Machine-learning estimates, not calculations

cubic LaSe (100)/cubic CdS (110) junction by surrogate r²SCAN+rVV10 (remark: this method failed a lab check: work of separation) => interfacial work of separation 1.04 J m-2
rhombohedral BaSiF6 (10-10)/tetragonal BPO4 (100) junction by surrogate r²SCAN+rVV10 => interfacial work of separation 0.27 J m-2
cubic Laves phase LuIr2 (111)/orthorhombic MgB4 (101) junction by surrogate r²SCAN+rVV10 (remark: this method failed a lab check: work of separation) => interfacial work of separation 3.1 J m-2
orthorhombic BaPdS2 (110)/hexagonal SrAs (10-10) junction by surrogate r²SCAN+rVV10 => interfacial work of separation 0.75 J m-2
Fm-3m NiSi2(111) on F-43m BAs(111)B by surrogate r²SCAN+rVV10 (remark: this method failed a lab check: work of separation) => interfacial work of separation 1.84 J m-2
TiAl3-type NbGa3 (101)/cubic Si (100) junction by surrogate r²SCAN+rVV10 (remark: this method failed a lab check: work of separation) => interfacial work of separation 2.52 J m-2
face-centered cubic Pt (111)/tetragonal MgSiAs2 (001) junction by surrogate r²SCAN+rVV10 (remark: this method failed a lab check: work of separation) => interfacial work of separation 3.07 J m-2
cubic ScAl3 (111)/orthorhombic MgTi2O5 (001) junction by surrogate r²SCAN+rVV10 (remark: this method failed a lab check: work of separation) => interfacial work of separation 1.44 J m-2
cubic Ba3SnO (100)/orthorhombic NaAlF4 (010) junction by surrogate r²SCAN+rVV10 (remark: this method failed a lab check: work of separation) => interfacial work of separation 0.61 J m-2
tetragonal Ti5Se4 (100)/hexagonal MoS2 (0001) junction by surrogate r²SCAN+rVV10 (remark: this method failed a lab check: work of separation) => interfacial work of separation 0.3 J m-2
TaN (10-11) (P-6m2)/B32 LiGa (111) junction by surrogate r²SCAN+rVV10 => interfacial work of separation 2.65 J m-2
cubic V3Sb (110)/α-Co2Si (100) junction by surrogate r²SCAN+rVV10 => interfacial work of separation 6.01 J m-2
orthorhombic BaBr2 (100)/cubic CsAu (110) junction by surrogate r²SCAN+rVV10 => interfacial work of separation 0.34 J m-2
Pb-terminated PbTiO3 (100)–W (110) interface by surrogate r²SCAN+rVV10 (remark: this method failed a lab check: a work of adhesion's change between two substrates) => interfacial work of separation 1.29 J m-2
hexagonal Tm (0001)/rhombohedral KNdS2 (10-11) junction by surrogate r²SCAN+rVV10 (remark: this method failed a lab check: work of separation) => interfacial work of separation 1.18 J m-2
WO3 (−101)–CuAu (101) interface by surrogate r²SCAN+rVV10 (remark: this method failed a lab check: a work of adhesion's change between two substrates) => interfacial work of separation 0.57 J m-2
Pm-3m CoGa(110) on Fm-3m K2Te(110) by surrogate r²SCAN+rVV10 (remark: this method failed a lab check: work of separation) => interfacial work of separation 0.7 J m-2
orthorhombic Cr3C2 (001)/cubic Ge (100) junction by surrogate r²SCAN+rVV10 (remark: this method failed a lab check: work of separation) => interfacial work of separation 2.76 J m-2
rhombohedral NdAlO3 (11-20)/half-Heusler YNiSb (110) junction by surrogate r²SCAN+rVV10 => interfacial work of separation 1.43 J m-2
rock-salt NbN (100)/cubic LaS (100) junction by surrogate r²SCAN+rVV10 => interfacial work of separation 1.11 J m-2
hcp Er (0001)/tetragonal NbAs (103) junction by surrogate r²SCAN+rVV10 => interfacial work of separation 3.04 J m-2
face-centered cubic Pt (111)/tetragonal FePd (001) junction by surrogate r²SCAN+rVV10 => interfacial work of separation 5.08 J m-2
cubic LuPd (110)/trigonal Co2AlSi2 (01-11) junction by surrogate r²SCAN+rVV10 => interfacial work of separation 2.85 J m-2
Sr-terminated SrHfO3 (010)–Ca (001) interface by surrogate r²SCAN+rVV10 (remark: this method failed a lab check: a work of adhesion's change between two substrates) => interfacial work of separation 0.62 J m-2
P6/mmm AlB2(0001) on Pm-3m AuZn(111) by surrogate r²SCAN+rVV10 => interfacial work of separation 2.3 J m-2
rhombohedral AgInO2 (11-20)/cubic PbTiO3 (110) junction by surrogate r²SCAN+rVV10 => interfacial work of separation 1.26 J m-2
Fd-3m PrPt2(110) on P63/mmc MoS2(0001) by surrogate r²SCAN+rVV10 (remark: this method failed a lab check: work of separation) => interfacial work of separation 1.06 J m-2
tetragonal SrO2 (001)/wolframite-type InNbO4 (010) junction by surrogate r²SCAN+rVV10 => interfacial work of separation 0.96 J m-2
orthorhombic V2MoO8 (010)/tetragonal K2PtCl4 (100) junction by surrogate r²SCAN+rVV10 => interfacial work of separation 0.32 J m-2
TaN (10-11) (P-62m)/tetragonal MoSi2 (101) junction by surrogate r²SCAN+rVV10 => interfacial work of separation 3.16 J m-2
cubic C (110)/cubic BaS (100) junction by surrogate r²SCAN+rVV10 => interfacial work of separation 0.79 J m-2
rhombohedral Bi2Te3 (0001)/cubic AlP (111)A junction by surrogate r²SCAN+rVV10 => interfacial work of separation 0.65 J m-2